Surrogate-model predictions

P21/c Co2Al9(101) on I4/mcm KN3(100); estimated r2SCAN+rVV10 (remark: this method failed a lab check: work of separation); interfacial work of separation: 0.73 J/m^2
tetragonal Zr5Te4(100) with a cubic AuZn(100) overlayer; estimated r2SCAN+rVV10; interfacial work of separation: 1.22 J/m^2
tetragonal Ca4As2O(001) with an α-Ta(100) overlayer; estimated r2SCAN+rVV10 (remark: this method failed a lab check: work of separation); interfacial work of separation: 1.35 J/m^2
Fm-3m NbN(100) on I4/m Ti4O5(001); estimated r2SCAN+rVV10; interfacial work of separation: 1.99 J/m^2
Im-3m Mo(111) on Cmcm ScSi(001); estimated r2SCAN+rVV10; interfacial work of separation: 3.68 J/m^2
Pnna BiNbO4(010) on R-3m Ba3V2O8(0001); estimated r2SCAN+rVV10; interfacial work of separation: 0.78 J/m^2
α-Al(111) with a tetragonal Mo5Ge3(110) overlayer; estimated r2SCAN+rVV10; interfacial work of separation: 3.28 J/m^2
orthorhombic CrSBr(001) with an orthorhombic ScAlN2(110) [wurtzite (10-10)] overlayer; estimated r2SCAN+rVV10; interfacial work of separation: 0.44 J/m^2